{"formula": "Li14Hf8ZnF48", "sg": "P21/c", "xc": "ML-PBE0", "static relative permittivity": 8}
{"formula": "RbCN", "sg": "Pmmn", "xc": "ML-r²SCAN", "static relative permittivity": 4.8}
{"formula": "Bi₆CrO₁₂", "sg": "P2₁", "xc": "ML-r2SCANh", "static relative permittivity": 29}
{"formula": "Pb₂CeCrO₆", "sg": "P2₁/c", "xc": "ML-r2SCAN+U and HSE06", "static relative permittivity": 55}
{"formula": "Ca₃MgBe₄Ge₄O₁₆", "sg": "Cmcm", "xc": "ML-r²SCAN", "static relative permittivity": 9}
{"formula": "SrCe₂ZnN₄", "sg": "Cmcm", "xc": "ML-r²SCAN", "static relative permittivity": 39}
{"formula": "Mg3NbO4", "sg": "I-43m", "xc": "ML-r²SCAN", "static relative permittivity": 13}
{"formula": "zinc fluoride (ZnF₂)", "sg": "Fm-3m", "xc": "ML-r²SCAN", "static relative permittivity": 10}
{"formula": "ordered In₀.₅Ga₀.₅Se₀.₅S₀.₅", "sg": "P-3m1", "xc": "ML-r2SCAN+D4", "static relative permittivity": 9}
{"formula": "Lu(SO₄)(OH)", "sg": "P2₁/c", "xc": "ML-r²SCAN", "static relative permittivity": 8}
{"formula": "Cs₃IO₅", "sg": "Aea2", "xc": "ML-r2SCANh", "static relative permittivity": 8}
{"formula": "Ba₂NdZn₂TaO₈", "sg": "P4/mmm", "xc": "ML-r²SCAN", "static relative permittivity": 52}
{"formula": "ordered Ba₀.₅Sr₀.₅SnF₄", "sg": "P-1", "xc": "ML-r2SCAN and r2SCAN+rVV10", "static relative permittivity": 14}
{"formula": "PbLuCuS₃", "sg": "P4₂/mbc", "xc": "ML-r2SCAN and r2SCAN+rVV10", "static relative permittivity": 37}
{"formula": "Cu₂MnSnO₄", "sg": "P2₁", "xc": "ML-HSE06", "static relative permittivity": 10}
{"formula": "Pb₅ZrSi₄O₁₅", "sg": "Cmm2", "xc": "ML-r²SCAN", "static relative permittivity": 22}